Surrogate-model predictions

W (110) [Im$\bar{3}$m] deposited on GaN (110) [F$\bar{4}$3m]; surrogate r²SCAN+rVV10 (remark: this method failed a lab check: work of separation); ideal work of separation: 3.39 J/m2
W$_{2}$C (010) [Pbcn] deposited on Sr$_{3}$BiN (110) [Pm$\bar{3}$m]; surrogate r²SCAN+rVV10 (remark: this method failed a lab check: work of separation); ideal work of separation: 2.05 J/m2